Output of a DFT surrogate for real and hypothetical materials (not first-principles results).

an ML model of the study of a defect (r2SCAN, against HSE06's band edges) run on ZnP2 in P21/c, N on P's site (remark: further charges may be stable) finished: defect formation energy (DFE) with EF at the center of the band gap, under defect-favoring growth conditions = 1.51 eV
an ML model of the study of adsorption in HSE06 (starting from r2SCAN's structures) run on BaAs2O6(001) in P2_1/m finished: hydrogen adsorption energy calculated with the HSE06 hybrid functional = 0.84 eV
ML-DFT-r2SCAN run on BaBe8Ga2P4(017) in Immm finished: surface energy = 0.57 J m⁻²
ML-HSE06 on a learned potential's paths run on strontium oxide in Fm-3m, interstitial Sr diffusion, ion charge: 2, path: the easiest finished: migration barrier = 0.54 eV
ML-DFT-r2SCAN run on AgCoF4 in Pmmn, (001) surface finished: VBM depth below vacuum = 6.60 eV
ML-DFT-r2SCAN run on Cs2PdS2 in Immm finished: r2SCAN high-frequency relative permittivity = 5.35
ML-DFT-HSE06 run on YAsBr6 in C2 finished: predicted band gap = 3.88 eV
ML-r2SCAN+rVV10 run on P4/nmm PbBrF (001) with a P-4m2 InGaSb2 (100) [zincblende (110)] overlayer (remark: this method failed a lab check) finished: interface separation energy = 0.22 J m⁻²
ML-DFT-r2SCAN run on BiGa2ScO6 in C2/c finished: effective mass (holes) = 2.53 m_e
ML-DFT-HSE06 run on TcReO4 in R-3m finished: predicted band gap = 0.38 eV
ML-HSE06 with spin–orbit coupling run on Mg0.1875Zn0.8125Se/Zn0.4375Hg0.5625S heterojunction grown on GaAs(110) (remark: this method failed a lab check) finished: ΔEv (first layer relative to the second layer) = 0.05 eV
ML-DFT-r2SCAN run on Gd3LaO6 in R-3 finished: orientation-averaged linear expansion coefficient α(300 K) = 6.8 10⁻⁶/K